Neural-network predictions for known or invented materials (not calculations)

When amorphous Ge₁₇Te₄Se₇₉ (at.%) is calculated with ML-r2SCAN+rVV10 (remark: a learned potential made the glass), the density (d) is 4.26 g/cm³.
When amorphous Mg₁₄Sb₁₁Te₄₄Se₃₁ (at.%) is calculated with ML-r2SCAN+rVV10 (remark: a learned potential made the glass), the density (d) is 5.17 g/cm³.
We ran ML-r2SCAN on amorphous Zn₇₇Ni₁₁Cu₆N₆ (at.%) (remark: a learned potential made the glass) and found that its density (d) is 7.11 g/cm³.
We ran ML-r2SCAN on Co₆₆Ta₂₀Ti₁₄ glass (at.%) (remark: a learned potential made the glass) and found that its density (d) is 10.60 g/cm³.